Machine-learning estimates for real and hypothetical materials:

With ML-HSE06 + SOC, we obtain for the In0.1875Ga0.8125Sb/In0.25Al0.0625Ga0.6875Sb interface grown on GaSb(001) (remark: this method failed a lab check) an electron barrier from the first layer into the second of 0.1 eV. With ML-DFT-r2SCAN, we obtain for Ra2ZnGe2OS6 in P-42_1m a mean electron effective mass of 0.3 electron masses. Calculations on Cs2InSiP2 in P2_1 with ML-DFT-r2SCAN yield a shear modulus of 9 GPa. Calculations on Rb2NaCa4N31 in C2/c with ML-DFT-r2SCAN (remark: without LO-TO splitting) yield a highest zone-center phonon frequency of 2221 cm⁻¹. With ML-DFT-r2SCAN, we obtain for glassy Ge0.37Se0.35As0.17Te0.11 (remark: a learned potential made the glass) a static dielectric constant of 17. With ML-DFT-r2SCAN, we obtain for Ti2TcGa2 in Pm a formation energy of -0.5 eV per atom. Calculations on the In0.1875Ga0.8125As/Al0.8125Ga0.1875As0.875P0.125 interface grown on Al0.3125Ga0.6875P(001) with ML-HSE06 + SOC (remark: this method failed a lab check) yield a hole barrier from the first layer into the second of 0.7 eV. With ML-HSE06 + SOC, we obtain for In0.75Ga0.25Sb/AlAs0.25Sb0.75 on CdTe(110) (remark: this method failed a lab check) an electron barrier from the first layer into the second of 0.4 eV. Calculations on a dilute Mn dopant in bcc chromium with ML-DFT-r2SCAN yield a heat of solution from its element of 0.3 eV. With ML-DFT-r2SCAN, we obtain for the (20-1) surface of Na2MnZr2S6 in C2/m an ionization potential of 4.6 eV. With ML-DFT-PBEsol, we obtain for the (001) surface of ZrNiAl3 in P21/m a surface energy of 1.8 J/m². Calculations on Gd3Pd6Ga2 in Im-3m with ML-DFT-r2SCAN yield a shear modulus of 44 GPa. Calculations on the (301) surface of Ir8Pb in I4/mmm with ML-RPBE yield an adsorption energy of H by RPBE of -0.4 eV. Calculations on BaSr2Pd2O6 in C2/c with ML-DFT-HSE06 yield an estimated band gap of 3.0 eV. With ML-DFT-r2SCAN, we obtain for Y4ZnGa2Pd in P31m a shear modulus of 35 GPa. With ML-DFT-r2SCAN, we obtain for YTaPt2Sn2 in Pmn21 a formation energy of -0.9 eV per atom. Calculations on the (10-14) surface of KCd4As2P in R-3m with ML-r2SCAN+rVV10 yield an ionization potential of 3.9 eV. Calculations on CuZn (110) bonded to PbWO4 (101) (scheelite structure) with ML-r2SCAN+rVV10 with HSE06 band edges yield an electron barrier of 2.0 eV. Calculations on SrCa8Ga4O19 in C2/c with ML-DFT-r2SCAN yield an electronic permittivity by r2SCAN of 3.3. Calculations on CaNiAu in Imma with ML-DFT-r2SCAN yield a bulk modulus of 98 GPa. With ML-DFT-r2SCAN, we obtain for the LiAg3Ru2O6 (131) surface in C2/m a surface energy of 1.0 J/m². Calculations on the In0.25Al0.25Ga0.5As0.25Sb0.75/In0.5Ga0.5As0.1875P0.8125 interface grown on ZnTe(001) with ML-HSE06 + SOC (remark: this method failed a lab check) yield an electron barrier from the first layer into the second of -0.4 eV. With ML-DFT-r2SCAN, we obtain for crystalline W3Ag on amorphous HfO2 with 4.5 O/nm² between them (remark: a learned potential made the glass; this method failed a lab check) an effective work function of 4.4 eV. With ML-r2SCAN+rVV10, we obtain for KTlIn2TeSe3 in P2_1 (temperature: 300) a mean lattice thermal conductivity with one isotope of each element at 300 K by the Boltzmann equation in r2SCAN of 0.4 W/(m K).